Machine-learning estimates, not calculations

At the ML-estimated r2SCAN+rVV10 level, Fd-3m ZnAl2O4(100) on Pbam PbZrO3(001) shows a work of interfacial separation of 2.2 J m⁻². At the ML-estimated r2SCAN+rVV10 level, Fm-3m TbTe(100) on Pm-3m HoRh(110) shows a work of interfacial separation of 1.5 J m⁻². At the ML-estimated r2SCAN+rVV10 level, a film of Cu3Au (100) on diiron boride (211) shows a work of interfacial separation of 3.7 J m⁻². At the ML-estimated r2SCAN+rVV10 level, Fd-3m ZrW2(111) on C2/c SrAl4O7(100) (remark: this method failed a lab check: work of separation) shows a work of interfacial separation of 1.8 J m⁻².